Estimated by a model fitted to DFT

monoclinic HfO2 [P21/c], Hf replacing an O atom next to Re on the Hf site / ML-HSE06 / defect-pair binding energy for Hf_O(+6) + Re_Hf(+2) → Hf_O–Re_Hf(+8): -1.69 eV
α-Al2O3, Be on the Al site next to Ti substituting for Al / estimated HSE06 / binding energy when E_F lies at the conduction band's bottom: -0.37 eV